Rough figures, taken from calculations and perturbed at random

According to approximate HSE, Al on La's site next to a vacancy of O in hexagonal La2O3 [P-3m1] has a pairing energy (> 0 is attractive) for neutral defects of 0.14 eV.
At the approximate HSE level, a carbon dopant on an oxygen site adjacent to a calcium dopant on a gallium site in beta-gallium(III) oxide (remark: the host may rearrange around C_O–Ca_Ga(+3); C_O–Ca_Ga(+3) may not be converged) shows a pairing energy (> 0 is attractive) for EF at midgap of 1.3 eV.
According to approximate HSE, an aluminum dopant on a hafnium site adjacent to a barium dopant on a hafnium site in monoclinic hafnia has a pairing energy (> 0 is attractive) for Al_Hf′ + Ba_Hf′′ -> (Al_Hf-Ba_Hf)′′′ of 1.08 eV.
According to approximate HSE, a carbon dopant on an arsenic site adjacent to an arsenic-site vacancy in zinc-blende gallium arsenide [F-43m] (remark: v_As can rearrange into a lower defect) has a pairing energy (> 0 is attractive) for C_As′ + V_As′ -> (C_As-V_As)′′ of -0.22 eV.
According to approximate HSE, a magnesium dopant on a hafnium site adjacent to an yttrium dopant on a hafnium site in ordered Hf0.5Zr0.5O2 [Pc] (ordered alloy phase) (remark: Mg_Hf–Y_Hf can rearrange into a lower defect; the host may rearrange around Mg_Hf(0)) has a pairing energy (> 0 is attractive) for neutral defects of 0.66 eV.
At the approximate HSE level, a germanium dopant on an aluminum site adjacent to a zirconium dopant on an aluminum site in α-aluminum oxide [R-3c] shows a pairing energy (> 0 is attractive) for EF at the VBM of -0.36 eV.
According to approximate HSE, Al on Ge's site next to interstitial O in diamond-cubic Ge [Fd-3m] has a pairing energy (> 0 is attractive) for neutral defects of 1.03 eV.
At the approximate HSE level, sulfur at a substitutional site adjacent to sulfur at a substitutional site in cubic diamond (carbon) shows a pairing energy (> 0 is attractive) for EF at midgap of 0.04 eV.
At the approximate HSE level, Al on Si's site next to N on O's site in ZrSiO4 [I41/amd] (remark: the host may rearrange around N_O(+4)) shows a pairing energy (> 0 is attractive) for Al_Si′ + N_O•••• -> (Al_Si-N_O)••• of 3.76 eV.
At the approximate HSE level, Sb on Sn's site next to Zn on Sn's site in rutile SnO2 [P42/mnm] shows a pairing energy (> 0 is attractive) for EF at the CBM of 1.35 eV.
According to approximate HSE, F on C's site next to vanadium (V, which isn't a vacancy) on Si's site in 4H-SiC [P63mc] has a pairing energy (> 0 is attractive) for neutral defects of 2.32 eV.
At the approximate HSE level, a chlorine dopant on an oxygen site adjacent to a sodium dopant on a zinc site in wurtzite zinc oxide (remark: a level of Na_Zn may be missing) shows a pairing energy (> 0 is attractive) for Cl_O• + Na_Zn′ -> (Cl_O-Na_Zn)× of 0.14 eV.